Estimated by a model fitted to DFT

tetragonal TaP(103)/orthorhombic Ca2SnO4(010) by surrogate r2SCAN+rVV10 (remark: this method failed a lab check: work of separation) -> work of interfacial separation 1.52 J m-2
Co(0001)/Si2N2O(010) (sinoite structure) interface by surrogate r2SCAN+rVV10 (remark: this method failed its lab check) -> work of separation (WoS) 2.46 J m-2
Cmcm TiSi2(021) on Pnnm Pd2B(110) by surrogate r2SCAN+rVV10 -> work of interfacial separation 2.53 J m-2
orthorhombic Y3Ge5(001)/tetragonal Sn(100) by surrogate r2SCAN+rVV10 -> work of interfacial separation 1.08 J m-2
rhombohedral ScAlCO(01-12)/zircon-type YVO4(110) by surrogate r2SCAN+rVV10 -> work of interfacial separation 0.93 J m-2
hexagonal BaAgP(11-20)/cubic InSb(111)A by surrogate r2SCAN+rVV10 -> work of interfacial separation 1.01 J m-2
tetragonal CoPt(100)/hexagonal MgTe(10-10) by surrogate r2SCAN+rVV10 (remark: this method failed a lab check: work of separation) -> work of interfacial separation 1.59 J m-2
Chevrel-phase Mo3Te4(11-20)/hexagonal Ru(10-10) by surrogate r2SCAN+rVV10 -> work of interfacial separation 2.43 J m-2